Estimates from a network trained on simulations (not first-principles results)

Os(0001)/rhombohedral perovskite-type LaAlO3(10−14) by ML-r²SCAN+rVV10 with HSE06 band edges -> Ec − EF at the interface 1.9 eV
Nb(110)/orthorhombic perovskite-type CaZrO3(001) by ML-r²SCAN+rVV10 with HSE06 band edges -> Ec − EF at the interface 1.1 eV
Os(0001)/rhombohedral trifluoride-type AlF3(01−12) by ML-r²SCAN+rVV10 with HSE06 band edges -> Ec − EF at the interface 2.4 eV
Co(0001) on SnO2(110) (rutile structure) by ML-r²SCAN+rVV10 with HSE06 band edges -> Ec − EF at the interface -0.2 eV
Au(111) on LaAlO3(11−20) (rhombohedral perovskite structure) by ML-r²SCAN+rVV10 with HSE06 band edges -> Ec − EF at the interface 2.1 eV
Cr(110)/zircon-type YVO4(100) by ML-r²SCAN+rVV10 with HSE06 band edges -> Ec − EF at the interface 0.4 eV
Al(111)/rock salt-type CaO(001) by ML-r²SCAN+rVV10 with HSE06 band edges -> Ec − EF at the interface 1.6 eV
Ir(111)/zinc blende-type BP(110) by ML-r²SCAN+rVV10 with HSE06 band edges -> Ec − EF at the interface 1.4 eV
Rh(111) on Zr-ended CaZrO3(010) (orthorhombic perovskite structure) by ML-r²SCAN+rVV10 with HSE06 band edges -> Ec − EF at the interface 2.7 eV
Rh(001) on C(110) (diamond structure) by ML-r²SCAN+rVV10 with HSE06 band edges -> Ec − EF at the interface 4.1 eV
Re(0001)/rutile-type SnO2(101) by ML-r²SCAN+rVV10 with HSE06 band edges -> Ec − EF at the interface 0.0 eV
RuAl(110)/X1 oxyorthosilicate-type La2SiO5(100) by ML-r²SCAN+rVV10 with HSE06 band edges -> Ec − EF at the interface 2.6 eV
Co(0001)/lithium metasilicate-type Li2SiO3(100) by ML-r²SCAN+rVV10 with HSE06 band edges -> Ec − EF at the interface 3.4 eV
TiN(001)/scheelite-type BaWO4(001) by ML-r²SCAN+rVV10 with HSE06 band edges -> Ec − EF at the interface 1.0 eV
Cd(0001)/rock salt-type NaF(001) by ML-r²SCAN+rVV10 with HSE06 band edges -> Ec − EF at the interface 3.7 eV
Au(001)/B-type pentoxide-type Ta2O5(111) by ML-r²SCAN+rVV10 with HSE06 band edges -> Ec − EF at the interface 1.5 eV